Within ML-hybrid DFT (HSE06), the FeAsS (110) surface (space group P2_1/c, #14) (from the bulk band edges) is found to have an ionization potential of 5.69 eV. Within ML-DFT (r2SCAN), the (110) surface of HfAl2Ge (space group I4/mmm) is found to have a surface energy of 1.28 J/m2. Within ML-DFT (r2SCAN), Al at infinite dilution in fcc Ag is found to have a heat of solution from its element of -0.16 eV. SrCrZn (space group P2_13, #198) was studied in ML-DFT (r2SCAN), where its estimated band gap equals 0.00 eV. Within ML-DFT (r2SCAN), Ba2MgTeS6 (space group Fm-3m, #225) is found to have a hole mass of 0.87 m_e. Within ML-r²SCAN+D3, amorphous Te21Sb21Ge4S54 (remark: a learned potential made the glass) is found to have an estimated gap without tail states of 1.40 eV. Within ML-DFT (r2SCAN), the Y3Ag3TeS8 (0001) surface (space group R-3m, #166) is found to have a surface energy of 0.29 J/m2. the a-SiO2/a-HfO2 heterostructure with a ternary oxide interlayer of 75 cation% Tc and 25 cation% Zr was studied in ML-DFT (r2SCAN) (remark: a learned potential made the glass; this method failed a lab check; the HfO2 is largely crystalline), where its threshold shift equals -0.179 V. Within ML-r²SCAN, averaged at 300 K, over all directions, Be4ZnO5 (space group C2/m, #12) is found to have a mean hole mass of 1.72 mₑ. Within ML-DFT (r2SCAN), LaNi2Cu10 (space group Fmmm, #69) is found to have an estimated band gap of 0.00 eV. Within ML-r²SCAN and r²SCAN+rVV10, Rb4HgBi2 (space group R-3m) is found to have a static dielectric constant of 8.4. Within ML-r²SCAN+rVV10 with HSE06 band edges, CaS(100) (Fm-3m) on a TmNiSb(100) (F-43m) substrate (remark: 4f levels left out) is found to have a valence offset (film less substrate) of -2.85 eV. CaMg3Si (space group P-1, #2) was studied in ML-DFT (r2SCAN), where its estimated band gap equals 0.00 eV. Y0.4Sr0.31Si0.29O1.49 glass was studied in ML-hybrid DFT (HSE06) (remark: a learned potential made the glass), where its estimated gap with tail states equals 5.11 eV. Within ML-r²SCAN+rVV10, Si0.67La0.14Sn0.13B0.06O1.9 glass (remark: a learned potential made the glass) is found to have a formation energy of -2.87 eV/atom. In0.63Sn0.19Mg0.18O1.51 glass was studied in ML-r²SCAN+rVV10 (remark: a learned potential made the glass), where its formation energy equals -1.93 eV/atom. Sm3O3(SbO4) (space group C2/m, #12) (temperature: 300) was studied in ML-DFT (r2SCAN), where its mean lattice thermal conductivity with one isotope of each element at 300 K by the Boltzmann equation in r2SCAN equals 2.72 W/(m K). Co2Rh3Pt4 (space group C2/m, #12) was studied in ML-DFT (r2SCAN), where its estimated band gap equals 0.00 eV. Within ML-DFT (r2SCAN), Li4V2O8·4H2O (space group P2_1/c, #14) is found to have an estimated band gap of 2.26 eV. Within ML-r²SCAN+U, with HSE06's ε∞, CaNiSiO4 (space group Pnma, #62) is found to have a static dielectric constant of 7.6. Within ML-r²SCAN+rVV10, Se0.51Te0.31Ge0.18 glass (remark: a learned potential made the glass) is found to have a Young's modulus of 15.7 GPa. Within ML-DFT (r2SCAN), RbAlSe2 (space group I4/mcm, #140) is found to have an electronic permittivity by r2SCAN of 4.18. Hf2Mo2W2O11 (space group P-4, #81) was studied in ML-r²SCAN+U, where its estimated band gap equals 1.71 eV. Within ML-r²SCAN+D3, Se0.66As0.13Si0.12Ge0.09 glass (remark: a learned potential made the glass) is found to have an estimated gap without tail states of 1.92 eV. Within ML-hybrid DFT (HSE06), Tl3SbO4 (space group P63) is found to have an estimated band gap of 3.02 eV. La0.41Ba0.26Al0.23Ti0.1O1.42 glass was studied in ML-DFT (r2SCAN) (remark: a learned potential made the glass), where its static dielectric constant equals 17.9. Within ML-hybrid DFT (HSE06), PbGd2Se4 (space group Pbcm, #57) is found to have an electronic permittivity of 8.5. Within ML-r²SCAN and r²SCAN+rVV10, FrCsPb2Br6 (space group Pnma) is found to have an electronic permittivity of 4.09. Yttrium on the zinc site in ordered Cd0.25Zn0.75S (space group P-43m, #215) (under the most favorable growth conditions for the defect) was studied in ML-r²SCAN with HSE06 band edges (remark: further charges may be stable), where its formation energy with Fermi level in mid gap equals 0.85 eV. Within an ML model of a learned potential, amorphous As74La26 oxynitride with 40% N is found to have a density of 4.86 g/cm³. Within ML-r²SCAN+rVV10, Fr2K4Tl3I9 (space group Pbca, #61) is found to have a hole mass of 2.47 m_e. Within ML-r²SCAN with HSE06 band edges, tungsten on the aluminum site in Ca2Al2O5 (space group Ima2, #46) (under the most favorable growth conditions for the defect) (remark: further charges may be stable) is found to have a formation energy with Fermi level in mid gap of 0.80 eV.